Learned estimates of DFT results for possibly hypothetical materials (not calculations):

K2CeI2F4 in C2/m was studied in ML-HSE06, where its estimated E_g equals 2.09 eV.
Within ML-r2SCAN, a neutral tungsten-site vacancy in CaCrO6W in P-31c (W-rich) is found to have an energy of formation of 10.86 eV.
Within ML-r2SCAN+rVV10, monolayer MoS2 on Pt3Sn(111) is found to have an unrelaxed separation energy per unit area of 0.94 J/m2.
Within ML-r2SCAN+rVV10, (NH4)2PO3F·H2O in P21/c is found to have a CBM effective mass of 0.56 mₑ.
Pnma Bi2S3(100) on P21/c XeF4(10-2) was studied in ML-r2SCAN+rVV10 with HSE06 band edges, where its valence band offset ΔE_v (positive if lower in XeF4) equals 2.60 eV.
InNb3O24P6 in R3 was studied in ML-r2SCAN, where its r2SCAN-calculated ε_inf equals 3.21.
AlGaHf9N20W3 in C2/c was studied in ML-DD-r2SCANH with spin-orbit coupling, where its estimated E_g equals 2.28 eV.
Within ML-r2SCAN+U, Ba3Cu5Fe3In2O14 in P-3 is found to have an estimated E_g of 0.50 eV.
Within an ML model of a dielectric-dependent hybrid+SOC, CaZrO3/KTaO3 on KTaO3(001) (remark: this method failed a lab check) is found to have a conduction band offset ΔE_c (positive if lower in CaZrO3) of -2.15 eV.
CdFSbSr in P4/nmm was studied in ML-r2SCAN+rVV10 (remark: without LO-TO splitting), where its maximum zone-center phonon frequency (no LO-TO splitting) equals 250 cm-1.
the junction between KNbO3 and BaxPb1−xTiO3 (x = 0.5) grown on K0.5Ag0.5TaO3(001) was studied in an ML model of a dielectric-dependent hybrid+SOC (remark: this method failed a lab check), where its valence band offset ΔE_v (positive if lower in Ba0.5Pb0.5TiO3) equals -0.77 eV.
Within ML-r2SCAN+rVV10 with HSE06 band edges, P43212 ZnP2(001) on Fm-3m Ar(100) is found to have a valence band offset ΔE_v (positive if lower in Ar) of 5.84 eV.
a-IGZO (In:Ga:Zn = 41:30:29) was studied in ML-r2SCAN (remark: a learned potential made the glass), where its static relative permittivity ε_r equals 14.0.
A neutral Hg vacancy in HgCd3O4 in Pmn21 (Hg-rich) was studied in ML-r2SCAN+rVV10, where its energy of formation equals 3.20 eV.
Within ML-HSE06, H5N3O4Ti3 in Cc is found to have an estimated E_g of 3.32 eV.
Within ML-r2SCAN, SbSn3Ti12 in Pmmm is found to have a ΔE_f of -0.35 eV per atom.